Q: What does ML-RPBE give for rhombohedral SmYCu6 (10-11) (space group #160)?
A: The adsorption energy of N by RPBE is -0.66 eV.

Q: What does ML-DFT (r2SCAN) give for tetragonal Hf17Te9Se9 (1 0 3) (space group #99)?
A: The adsorption energy of H2O by r2SCAN is -1.07 eV.